Machine-learning estimates, not calculations

We ran ML-predicted r2SCAN+rVV10 on Pnma PtGe(011) on Pnma Ir3Si4(100) and found that its work of separation is 3.1 J/m2. We ran ML-predicted r2SCAN+rVV10 on PtGe(001) (Pnma) grown on HoHg(100) (Pm-3m) and found that its work of separation is 3.42 J/m2. We ran ML-predicted r2SCAN+rVV10 on Zr(0001) (P63/mmc) grown on K3P(10-10) (P63/mmc) (remark: this method failed a lab check: work of separation) and found that its work of separation is 0.84 J/m2. When Zr2Si(101) (I4/mcm) grown on CaBr2(010) (Pnnm) is calculated with ML-predicted r2SCAN+rVV10 (remark: this method failed a lab check: work of separation), the work of separation is 0.85 J/m2. When a Na(110)/C40-structured TaSi2(0001) stack is calculated with ML-predicted r2SCAN+rVV10 (remark: this method has passed no lab check, and failed one on pairs that react), the work of separation is 1.23 J/m2. When Hf3AlN(001) (Cmcm) grown on Pt2Si(112) (I4/mmm) is calculated with ML-predicted r2SCAN+rVV10, the work of separation is 3.66 J/m2. We ran ML-predicted r2SCAN+rVV10 on a Cd(0001)/calcite-structured MgCO3(10−14) stack (remark: this method failed a lab check: a work of adhesion's change between two substrates) and found that its work of separation is 0.36 J/m2. We ran ML-predicted r2SCAN+rVV10 on YZn(110) (Pm-3m) grown on ScPd3(110) (Pm-3m) and found that its work of separation is 3.71 J/m2. When Cu2ZnSnS4(001) (I-4) grown on La2Sn2O7(100) (Fd-3m) is calculated with ML-predicted r2SCAN+rVV10, the work of separation is 2.21 J/m2. We ran ML-predicted r2SCAN+rVV10 on MgAu(110) (Pm-3m) grown on ZrO2(110) (Fm-3m) (remark: this method failed a lab check: work of separation) and found that its work of separation is 1.33 J/m2. When V3Ge(110) (Pm-3n) grown on Pd2Ge(10-10) (P-62m) is calculated with ML-predicted r2SCAN+rVV10, the work of separation is 4.27 J/m2. When P4/mmm TiAl(101) on R-3c Ni3C(01-12) is calculated with ML-predicted r2SCAN+rVV10, the work of separation is 4.49 J/m2. We ran ML-predicted r2SCAN+rVV10 on Pm-3m NbIr3(111) on R-3c Cr2O3(01-12) (remark: this method failed a lab check: work of separation) and found that its work of separation is 2.62 J/m2.